Rough figures, taken from calculations and perturbed at random.

Going by approximate HSE06, the metastable transition level ε(2-/1-) measured from the VBM for a titanium atom occupying a hafnium lattice site adjacent to the silicon vacancy in zircon-type hafnium silicate (remark: Ti_Hf–v_Si can rearrange into a lower defect) should be about 3.21 eV.
The approximate HSE06 result for the metastable transition level ε(5-/4-) measured from the VBM of F on O's site next to Si on Hf's site in HfZrO4 (Pc, an ordered alloy) (remark: some electrons of F_O–Si_Hf(-5) may be the host's own; F_O–Si_Hf(-5) may not be converged) is 5.46 eV.
With approximate HSE06, the metastable transition level ε(1+/2+) measured from the VBM for boron on the nitrogen site adjacent to a beryllium atom occupying a boron lattice site in h-boron nitride (remark: B_N–Be_B(+1) may not be converged) is 0.9 eV.
This section concerns a nitrogen atom occupying an oxygen lattice site in anatase titanium dioxide, whose metastable transition level ε(2+/3+) measured from the VBM in approximate HSE06 is 1.89 eV.
We consider an aluminum atom occupying a hafnium lattice site adjacent to a magnesium atom occupying a hafnium lattice site in monoclinic hafnium oxide, for which the approximate HSE06 metastable transition level ε(3-/2-) measured from the VBM is about 1.21 eV.
If you need the metastable transition level ε(4-/3-) measured from the VBM for Sr on Zr's site next to Sr on Zr's site in monoclinic ZrO2 (P21/c), approximate HSE06 gives about 2.04 eV.
If you need the metastable transition level ε(1+/2+) measured from the VBM for P on Si's site next to interstitial F in zinc-blende SiGe (F-43m, an ordered alloy) (remark: P_Si–F_i(+2) can rearrange into a lower defect), approximate HSE06 gives -0.37 eV.
Q: What is the approximate HSE06 metastable transition level ε(0/1+) measured from the VBM for a carbon atom occupying a lanthanum lattice site in hexagonal lanthanum oxide (#164) (remark: C_La can rearrange into a lower defect)? A: 4.51 eV.
